ML estimates for known or invented materials:

At the ML-r2SCAN+U level, Sr3Al2(SeO3)6 (space group P-1) (remark: without LO-TO splitting) shows a highest optical phonon frequency at Γ of 886 1/cm.
At the ML-DFT (r2SCAN) level, a Mg2La/AlP(110) stack shows an interface energy E_int of -0.49 J m-2.
According to an ML model of a dielectric-dependent hybrid + SOC, the Sr0.5Ca0.5Zr0.5Ti0.5O3/BaZrO3 heterojunction on a (001) BaHf0.25Ti0.75O3 substrate (remark: this method failed a lab check) has a ΔEc (BaZrO3 relative to Sr0.5Ca0.5Zr0.5Ti0.5O3) of 0.53 eV.
According to ML-DFT (r2SCAN), cubic Sm2MgSe4(110) (space group Fd-3m, No. 227) (remark: 4f levels left out) has an IP of 5.38 eV.
According to ML-r2SCAN+rVV10 with HSE06 band edges, tetragonal ZnGeP2(110) covered by tetragonal In(110) (remark: this method failed a lab check) has an n-type Schottky barrier height of 1.22 eV.
At the ML-r2SCAN with HSE06 band edges level, In vacancy in Zn3In2GaAgSe8 (space group I-4) (in the growth that favours it most) (remark: further charges may be stable) shows an E_form (EF at midgap) of 2.20 eV.
At the ML-r2SCAN+rVV10 level, amorphous hafnium aluminum zirconium oxide (Hf0.5Al0.3Zr0.2O1.85) (remark: a learned potential made the glass) shows a Young's modulus E of 150 GPa.
At the ML-r2SCAN+rVV10 level, Mo(110) on ZrO2(101) (tetragonal zirconia structure) (remark: this method failed a lab check) shows an interface separation energy of 1.90 J m-2.
At the ML-r2SCAN+rVV10 level, monoclinic SrGeTe2(001) (space group Pm, No. 6) (from the bulk band edges) shows an IP of 4.72 eV.
According to ML-DFT (r2SCAN), Y2Ta2O7Br2 (space group Cm) (at 300 K) has a lattice contribution to thermal conductivity in the isotopically pure limit of 5.7 W/m-K.
At the ML-DFT (r2SCAN) level, K2Th(AsO4)2 (space group P21/c) shows a heat of formation of -2.33 eV/atom.
According to ML-DFT (PBEsol), tetragonal Ba2IrPt3Ge4 (space group P-4m2, No. 115) has a bulk elastic modulus of 106 GPa.